Machine-learning estimates, not calculations

The Be–P complex (Be_Si–P_O) in zircon-type ZrSiO4 was studied in estimated HSE (remark: shallow levels aren't counted), where its transition level (−1/+1) above Ev equals 3.25 eV.
Within ML-HSE, the C–H complex (C_O–H_i) in wurtzite ZnO (remark: shallow levels aren't counted) is found to have a transition level (+3/+5) above Ev of 0.02 eV.
The K–Mo complex (K_Ga–Mo_Ga) in β-Ga2O3 was studied in estimated HSE (remark: shallow levels aren't counted), where its double donor level (+1/+2) above Ev equals 0.64 eV.
Within ML-estimated HSE, the P–N complex (P_Hf–N_i) in monoclinic HfO2 (remark: shallow levels aren't counted) is found to have a transition level (0/+2) above Ev of 2.3 eV.
Within ML-estimated HSE, the Fe–Se complex (Fe_Ti–Se_O) in tetragonal SrTiO3 (remark: shallow levels aren't counted) is found to have a transition level (+6/+7) above Ev of 0.39 eV.
The Sc–Ti complex (Sc_Si–Ti_Si) in β-Si3N4 was studied in ML-estimated HSE (remark: shallow levels aren't counted), where its acceptor level (−1/0) above Ev equals 0.6 eV.
Within surrogate HSE, the N–Si complex (N_C–Si_C) in diamond (C) (remark: shallow levels aren't counted) is found to have an acceptor level (−1/0) above Ev of 4.3 eV.
Within estimated HSE, a substitutional P dopant paired with an interstitial vanadium atom in Si-I (remark: shallow levels aren't counted) is found to have a donor level (0/+1) above Ev of 0.82 eV.
Within ML-estimated HSE, the Si–W complex (Si_Al–W_Al) in sapphire (Al2O3) (remark: shallow levels aren't counted) is found to have a double acceptor level (−2/−1) above Ev of 6.99 eV.
The Mo–P complex (Mo_In–P_In) in bixbyite In2O3 (space group #206) was studied in ML-estimated HSE (remark: shallow levels aren't counted), where its triple donor level (+2/+3) above Ev equals 2.03 eV.
Within surrogate HSE, the Mn–vacancy complex (Mn_Al–v_Al) in 2H-AlN (remark: shallow levels aren't counted) is found to have a triple acceptor level (−3/−2) above Ev of 3.04 eV.
The Be–Li complex (Be_Ga–Li_Ga) in CuAu-type In0.5Ga0.5As (alloy in an ordered configuration) was studied in estimated HSE (remark: shallow levels aren't counted), where its double acceptor level (−2/−1) above Ev equals 0.29 eV.
Within ML-HSE, the Br–N complex (Br_O–N_O) in monoclinic ordered Hf0.5Zr0.5O2 (space group #7) (alloy in an ordered configuration) (remark: shallow levels aren't counted) is found to have a transition level (−2/0) above Ev of 5.14 eV.
Within ML-estimated HSE, the Li–Mo complex (Li_Zn–Mo_Zn) in zinc-blende ZnSe (space group #216) (remark: shallow levels aren't counted) is found to have a donor level (0/+1) above Ev of 0.98 eV.
Within estimated HSE, the Hf–Mn complex (Hf_B–Mn_i) in cubic BAs (remark: shallow levels aren't counted) is found to have a donor level (0/+1) above Ev of 1.67 eV.
Sr on La's site next to interstitial Fe in hexagonal La2O3 (space group P-3m1) was studied in ML-predicted HSE (remark: shallow levels aren't counted), where its triple donor level (+2/+3) above Ev equals 1.01 eV.